| formula | space group | case | method | remark | result |
|---|---|---|---|---|---|
| orthorhombic Ac₈Cu₇F₄₀Sr | Cmc2₁, No. 36 | - | ML-r²SCAN | - | effective hole mass 32.3 m_e |
| orthorhombic Al₂O₆ScY | Pmn2₁, No. 31 | H interstitial (Hᵢ) | an ML model of the study of a defect (r2SCAN, against HSE06's band edges) | further charges may be stable | mid-gap defect formation energy in the most favourable chemical-potential limit 2.06 eV |